Machine-learning estimates, not calculations

Formula  Theory  Remark  W<sub>sep</sub> [J/m2]
Fm-3m scandium antimonide (100) with a Pm-3n V<sub>3</sub>Ge (100) overlayer  estimated r2SCAN+rVV10  -  1.95
Immm K<sub>2</sub>PtS<sub>2</sub> (011) with a Pnma dicobalt silicide (001) overlayer  estimated r2SCAN+rVV10  this method failed a lab check: work of separation  0.85
Pnma potassium sulfate (100) with a R-3 zinc hexafluorostannate (01-12) overlayer  estimated r2SCAN+rVV10  -  0.47
F-43m beryllium sulfide (100) with a Fm-3m tantalum nitride (100) overlayer  estimated r2SCAN+rVV10  this method failed a lab check: work of separation  1.51
Cmcm tantalum monoboride (010) with a P2<sub>1</sub>/m tantalum triselenide (10-1) overlayer  estimated r2SCAN+rVV10  -  2.53
Cmcm HfGe2(010) on Pnma GdGaO3(100)  estimated r2SCAN+rVV10  this method failed a lab check: work of separation  1.8
I-42m copper cadmium tin sulfide (001) with a Pm-3m nickel monoaluminide (110) overlayer  estimated r2SCAN+rVV10  this method failed a lab check: work of separation  0.98
P-3m1 lanthanum oxysulfide (0001) with a Pmn2<sub>1</sub> Ag<sub>3</sub>PSe<sub>4</sub> (010) overlayer  estimated r2SCAN+rVV10  -  0.57
Im-3m W(111) on Cmcm ZrSi2(010)  estimated r2SCAN+rVV10  -  4.99
P-3m1 SrMg2N2(10-11) on P42/mnm MgF2(101)  estimated r2SCAN+rVV10  -  0.95
C2/c zinc metasilicate (100) with a Fm-3m Co<sub>2</sub>MnSi (111) overlayer  estimated r2SCAN+rVV10  this method failed a lab check: work of separation  1.84
P4/mmm iron platinum (101) with a Pnnm Pd<sub>2</sub>B (010) overlayer  estimated r2SCAN+rVV10  -  2.93